Estimates, from a fitted model

For each compound: ML-estimated E_g [eV]; ML-estimated heat of formation [eV atom⁻¹]; ML-estimated thermal conductivity λ [W/mK]; ML-estimated average volume per atom [Å³]
RbNaSe = 2.70 -1.29 1.27 31
Ce0.98Zr0.02O2 = 3.25 -3.80 10.6 13.3
KLa4Nb3O12 = 1.81 -3.30 2.83 14.0
Sr5Fe3O9F = 2.28 -2.71 3.27 13.8
LaVS3 = 0.55 -1.80 1.31 19.9
RbBi2.6As0.4Se5 = 0.64 -0.50 0.419 31
AuCo0.88Mn0.12O2 = 1.15 -0.88 16.3 11.3
CsLaTiO4 = 4.39 -3.26 1.33 16.7